## Cu(111) on ZrO2(210) (polar orthorhombic hafnia structure)
ML-r²SCAN+rVV10 with HSE06 band edges results
ΦBn: 2.12 eV

## Cu(111) on KBr(110) (rock salt structure)
ML-r²SCAN+rVV10 with HSE06 band edges results
ΦBn: 2.30 eV

## film of Fe(110) on LaScO3(100) (orthorhombic perovskite type)
ML-r²SCAN+rVV10 with HSE06 band edges results
ΦBn: 1.88 eV

## film of Sb(0001) on Al2O3(100) (β-gallia structure)
ML-r²SCAN+rVV10 with HSE06 band edges results
ΦBn: 3.10 eV